- ZrSc2Pt9 (R-3m, No. 166): ML-r2SCAN average linear thermal expansivity at T = 300 K 9.6 ppm/°C
- Ag4SeS (P4mm, No. 99): ML-r²SCAN+rVV10 average linear thermal expansivity at T = 300 K 17.2 ppm/°C
- YAs12 (Fm-3m, No. 225): ML-r²SCAN, quasi-harmonic to first order r2SCAN-calculated average linear thermal expansivity at T = 300 K 12.7 ppm/°C
- perovskite ErScO3: ML-r²SCAN, quasi-harmonic to first order r2SCAN-calculated average linear thermal expansivity at T = 300 K 7.5 ppm/°C
- Zn3Ga (R-3m, No. 166): ML-r2SCAN average linear thermal expansivity at T = 300 K 25.1 ppm/°C
- La6Sc2Si8Br5 (P-3m1, No. 164): ML-r²SCAN, quasi-harmonic to first order r2SCAN-calculated average linear thermal expansivity at T = 300 K 13.3 ppm/°C
- CrRu3 (P6_3/mmc, No. 194): ML-r2SCAN average linear thermal expansivity at T = 300 K 7.9 ppm/°C
- CaYCu14Si7Au7 (Fm-3m, No. 225): ML-r2SCAN average linear thermal expansivity at T = 300 K 16.5 ppm/°C
- Zr3Ta3Be2B10 (P4/n): ML-r2SCAN average linear thermal expansivity at T = 300 K 5.5 ppm/°C
- Ba4Ti4Te3WO24 (P-31c, No. 163): ML-r²SCAN, quasi-harmonic to first order r2SCAN-calculated average linear thermal expansivity at T = 300 K 6.7 ppm/°C
- Li2La2Al2Si3O13 (P63/m): ML-r²SCAN, quasi-harmonic to first order r2SCAN-calculated average linear thermal expansivity at T = 300 K 7.2 ppm/°C
- Ba2VC2N3 (I4/mmm, No. 139): ML-r2SCAN average linear thermal expansivity at T = 300 K 10.9 ppm/°C
- Ti3O3N2 (Cmcm, No. 63): ML-r²SCAN, quasi-harmonic to first order r2SCAN-calculated average linear thermal expansivity at T = 300 K 6.6 ppm/°C
- Bi2O2F3 (C2/c, No. 15): ML-r2SCAN average linear thermal expansivity at T = 300 K 14.9 ppm/°C
- Ra2SrFe3O9 (P1, No. 1): ML-r2SCAN average linear thermal expansivity at T = 300 K 13.2 ppm/°C
- Ti3Mg2Ga6 (P-31m, No. 162): ML-r²SCAN, quasi-harmonic to first order r2SCAN-calculated average linear thermal expansivity at T = 300 K 14.4 ppm/°C
- MgCoGe2 (Cmcm, No. 63): ML-r²SCAN, quasi-harmonic to first order r2SCAN-calculated average linear thermal expansivity at T = 300 K 13.8 ppm/°C
- Y7ScO12 (C2/c): ML-r2SCAN average linear thermal expansivity at T = 300 K 6.7 ppm/°C
- Nb4As3Se (Immm): ML-r²SCAN, quasi-harmonic to first order r2SCAN-calculated average linear thermal expansivity at T = 300 K 8.8 ppm/°C
- V3P2S (P63/mmc): ML-r²SCAN, quasi-harmonic to first order r2SCAN-calculated average linear thermal expansivity at T = 300 K 9.3 ppm/°C
- TbB3O6 (Pca2_1, No. 29): ML-r²SCAN, quasi-harmonic to first order r2SCAN-calculated average linear thermal expansivity at T = 300 K 5.7 ppm/°C
- CsZn4AgHg2Te7 (P213): ML-r²SCAN+rVV10 average linear thermal expansivity at T = 300 K 11.5 ppm/°C
- VCoB2 (Pmn2_1, No. 31): ML-r²SCAN, quasi-harmonic to first order r2SCAN-calculated average linear thermal expansivity at T = 300 K 6.5 ppm/°C
- Mn2OF5 (P1): ML-r²SCAN, quasi-harmonic to first order r2SCAN-calculated average linear thermal expansivity at T = 300 K 18.1 ppm/°C